Estimated by a model fitted to DFT

{"formula": "beta-silicon nitride", "case": "selenium-tin pair (SeN–SnSi)", "xc": "ML-HSE06", "association energy for neutral defects (> 0 is attractive) [eV]": 0.82}
{"formula": "α-quartz germania", "case": "sulfur-vacancy pair (SO–VGe)", "xc": "surrogate HSE06", "remark": "shallow levels aren't counted", "trap level Et − Ev (+1/0) [eV]": 2.85}
{"formula": "α-aluminum oxide", "case": "beryllium-potassium pair (BeAl–KAl)", "xc": "ML-predicted HSE06", "remark": "shallow levels aren't counted", "trap level Et − Ev (0/−1) [eV]": 1.48}
{"formula": "4H-silicon carbide", "case": "arsenic-carbon pair (As_C–C_i)", "xc": "ML-estimated HSE06", "association energy for neutral defects (> 0 is attractive) [eV]": 1.18}
{"formula": "2H-WSe2", "sg": "P63/mmc", "case": "Be on W's site next to O on Se's site", "xc": "ML-estimated HSE06", "remark": "shallow levels aren't counted", "trap level Et − Ev (−2/−3) [eV]": 1.12}
{"formula": "anatase TiO2", "sg": "I41/amd", "case": "Nb on Ti's site next to S on O's site", "xc": "ML-HSE06", "association energy for Nb_Ti^{+1} + S_O^{+7} → (Nb_Ti-S_O)^{+8} (> 0 is attractive) [eV]": -0.68}
{"formula": "c-silicon", "case": "aluminum-gallium pair (AlSi–GaSi)", "xc": "ML-HSE06", "remark": "shallow levels aren't counted", "trap level Et − Ev (−1/−2) [eV]": 0.85}
{"formula": "zinc-blende ZnTe", "sg": "F-43m, #216", "case": "Pd_i migration, neutral charge state", "xc": "ML-r²SCAN", "migration barrier [eV]": 0.39}
{"formula": "alpha-quartz silicon dioxide", "sg": "P3221, #154", "case": "barium-carbon pair (BaSi–CO)", "xc": "ML-estimated HSE06", "remark": "shallow levels aren't counted", "trap level Et − Ev (−1/−2) [eV]": 5.91}
{"formula": "baddeleyite (zirconium dioxide)", "case": "silver-nitrogen pair (AgZr–NO)", "xc": "estimated HSE06", "remark": "shallow levels aren't counted", "trap level Et − Ev (+4/+3) [eV]": 0.88}
{"formula": "wurtzite zinc(II) oxide", "sg": "P63mc, #186", "case": "vacancy-mediated germanium diffusion on the zinc sublattice, 2- charge state", "xc": "ML-estimated r²SCAN", "migration barrier [eV]": 1.31}
{"formula": "carbon", "sg": "Fd-3m, #227", "case": "gold-beryllium pair (AuC–BeC)", "xc": "ML-estimated HSE06", "remark": "shallow levels aren't counted", "trap level Et − Ev (+1/0) [eV]": 0.66}
{"formula": "GaP", "sg": "F-43m", "case": "F migration by the interstitial mechanism, zinc-blende, charge +1", "xc": "ML-estimated HSE06", "migration barrier [eV]": 1.94}
{"formula": "magnesia", "sg": "Fm-3m, #225", "case": "lutetium-copper pair (Lu_Mg–Cu_i)", "xc": "ML-HSE06", "association energy for Fermi level at the conduction band minimum (> 0 is attractive) [eV]": 1.03}
{"formula": "2H-molybdenum disulphide", "sg": "P63/mmc, #194", "case": "arsenic-scandium pair (AsS–ScMo)", "xc": "ML-predicted HSE06", "association energy for As_S^{-1} + Sc_Mo^{-2} → (As_S-Sc_Mo)^{-3} (> 0 is attractive) [eV]": -0.96}
{"formula": "wurtzite aluminum nitride", "case": "molybdenum-nickel pair (Mo_Al–Ni_i)", "xc": "ML-estimated HSE06", "association energy for Mo_Al^{+1} + Ni_i^{0} → (Mo_Al-Ni_i)^{+1} (> 0 is attractive) [eV]": 0.65}